Estimates for ideal, clean interfaces

Calculations on P42/mnm SnO2(110) with a P42/mnm RuO2(100) overlayer with surrogate r2SCAN+rVV10 (remark: this method failed a lab check: work of separation) yield a work of separation W_sep of 1.06 J m-2. Calculations on P63/mmc Cd(0001) with a P6/mmm LaGa2(0001) overlayer with surrogate r2SCAN+rVV10 yield a work of separation W_sep of 1.64 J m-2. With surrogate r2SCAN+rVV10, we obtain for P31c Si3N4(10-10) with a Pm-3m NdCd(110) overlayer (remark: this method failed a lab check: work of separation) a work of separation W_sep of 2.84 J m-2. Calculations on Pm-3m MgPd(110) with an I4/m Ti5Se4(110) overlayer with surrogate r2SCAN+rVV10 yield a work of separation W_sep of 1.26 J m-2. Calculations on Fm-3m GeTe(100) with an I4/mmm Pt2Si(112) overlayer with surrogate r2SCAN+rVV10 (remark: this method failed a lab check: work of separation) yield a work of separation W_sep of 1.38 J m-2. Calculations on P-3m1 MgI2(0001) with a R-3 Mo3Te4(01-12) overlayer with surrogate r2SCAN+rVV10 (remark: this method failed a lab check: work of separation) yield a work of separation W_sep of 0.15 J m-2. Calculations on Pm-3m TiRe(100) with a Cmcm ZrSi2(010) overlayer with surrogate r2SCAN+rVV10 yield a work of separation W_sep of 6.07 J m-2. With surrogate r2SCAN+rVV10, we obtain for Immm Rb2PtS2(011) with a P213 CoSi(110) overlayer (remark: this method failed a lab check: work of separation) a work of separation W_sep of 0.77 J m-2. Calculations on Cmmm CdUO4(010) with a Fd-3m MgCu2(100) overlayer with surrogate r2SCAN+rVV10 (remark: this method failed a lab check: work of separation) yield a work of separation W_sep of 1.73 J m-2. With surrogate r2SCAN+rVV10, we obtain for Fm-3m CoSi2(111) with a P6/mmm YCu5(10-10) overlayer a work of separation W_sep of 2.95 J m-2. With surrogate r2SCAN+rVV10, we obtain for Fm-3m Ag(111) with a Pm-3m NiAl(110) overlayer a work of separation W_sep of 2.37 J m-2. Calculations on P63/mmc Tm(10-11) with a P63/mmc Ru(0001) overlayer with surrogate r2SCAN+rVV10 yield a work of separation W_sep of 4.19 J m-2.